Estimated by a model fitted to DFT

ML-predicted HSE06 predicts that a nearest-neighbor pair of a manganese atom at an interstitial site and potassium substituting for tin in alpha-SnO (P4/nmm) has a charge-conserving binding energy for K_Sn(-1) + Mn_i(+2) → K_Sn–Mn_i(+1) of 0.66 eV. ML-estimated HSE06 gives Nb substituting for Y and a single Sr atom replacing Y on neighbouring sites in cubic Y2O3 (Ia-3) a charge-conserving binding energy for Nb_Y(+1) + Sr_Y(-1) → Nb_Y–Sr_Y(0) of 0.45 eV. estimated HSE06 gives Ca on Si's site next to interstitial O in β-Si3N4 a reaction energy gain for Ca_Si(0) + O_i(0) → Ca_Si–O_i(0) of 1.66 eV. surrogate HSE06 predicts that the Pd_Si-Ni_i complex in Si-I has a binding energy with pair and constituents neutral of 0.5 eV. surrogate HSE06 predicts that the Co interstitial and substitutional B on the Ga site on neighbouring sites in monoclinic Ga2O3 has a binding energy of the pair in charge state +2 of 0.74 eV. estimated HSE06 predicts that As on O's site next to P on O's site in rutile GeO2 has a pair binding energy (As_O(-1) + P_O(-1) → As_O–P_O(-2)) of 0.02 eV. ML-estimated HSE06 predicts that Al occupying one In site as a nearest neighbour of an extra Ni atom between lattice sites in bixbyite In2O3 has a complex binding energy with E_F at mid-gap of 0.45 eV. ML-estimated HSE06 predicts that interstitial Cl next to interstitial Cr in germanium has an association energy for Cl_i(+1) + Cr_i(+1) → Cl_i–Cr_i(+2) of 0.38 eV.